Estimates for ideal, clean interfaces

Crystal	Method	Remark	Work of separation [J/m²]
TiN (001)/IrO2 (101) (rutile type)	ML-r²SCAN+rVV10	this method has passed no lab check, and failed one on pairs that react	2.82
film of IrGe (101) (Pnma) on Ba2CaWO6 (112) (I4/m)	ML-r²SCAN+rVV10	this method failed a lab check: work of separation	1.33
F-43m GaAs(111)A on P-3m1 La2O2S(0001)	ML-r²SCAN+rVV10	-	1.27
Fm-3m Pb(110) on Fd-3m Ge(110)	ML-r²SCAN+rVV10	this method failed a lab check: work of separation	1.31
film of CuMnAs (100) (P4/nmm) on RuO2 (110) (P42/mnm)	ML-r²SCAN+rVV10	-	2.73
Fm-3m Pt(111) on Immm Nb3B4(001)	ML-r²SCAN+rVV10	-	5.4
P-3m1 MgCl2(0001) on P-3m1 Hf2N2S(0001)	ML-r²SCAN+rVV10	-	0.33
Bi (0001)/AlN (11−20) (wurtzite type)	ML-r²SCAN+rVV10	this method failed its lab check	0.5
film of Pt3Te4 (0001) (R-3m) on Cu (111) (Fm-3m)	ML-r²SCAN+rVV10	-	1.49
Fm-3m SrCl2(111) on P42/n Ag4SiO4(111)	ML-r²SCAN+rVV10	-	0.63
film of AlTi4N3 (0001) (P63/mmc) on Ti3InN (111) (Pm-3m)	ML-r²SCAN+rVV10	-	5
film of VIr3 (100) (Pm-3m) on NiSb (10-10) (P63/mmc)	ML-r²SCAN+rVV10	-	3.2